A fitted model's guesses for known or invented materials:

Cu₃TaS₄ [R3̄m] was studied in ML-HSE06, where its estimated band gap equals 2.2 eV.
CsMn4AgSb6Te2S12 [Pmc21] was studied in ML-HSE06, where its estimated band gap equals 1.6 eV.
Ni₃Ra₄O₁₀ [I4/mmm] was studied in ML-HSE06, where its estimated band gap equals 0.0 eV.
Within ML-HSE06, La3Te2 [R-3m] is found to have an estimated band gap of 0.0 eV.
Within ML-HSE06, ordered Cs₀.₂₅Rb₀.₂₅K₀.₅I [P1̄] is found to have an estimated band gap of 4.9 eV.
Ra₉Si₁₂O₁₅C₆N₂₀ [P1] was studied in ML-PBE0, where its estimated band gap equals 5.6 eV.
Within ML-HSE06, K₄Si₂As₂PtO₁₂ [P1] is found to have an estimated band gap of 4.1 eV.
Within ML-DD-RSH-CAM with spin-orbit coupling, In₂Cd₅S₈ [C2] is found to have an estimated band gap of 2.8 eV.